The ML-estimated total thermal conductivity of LiYb0.4Y0.6F4 takes the value 3.04 W/(m K).
Example 2.3. Sb0.05Te0.95 has an ML-estimated room-temperature thermal conductivity of 3.23 W m⁻¹ K⁻¹.
As discussed, the ML-estimated thermal conductivity λ of Mg2Ge0.24Si0.76 is 0.039 W/(cm K).
Cr8 Hg3 S12 Te4 Zn1; ML-estimated coefficient of thermal conductivity; 1.29 W m⁻¹ K⁻¹
Figure 3. Structure of CuSbSeF2, whose ML-estimated thermal conductivity λ is 0.383 W/(m K).
Using Ca1 Cs6 I11 Rb3? Its ML-estimated total thermal conductivity is 0.470 W/(m K).
CsAl0.85Lu0.15F4 (ML-estimated room-temperature thermal conductivity: 1.8 W/(m K))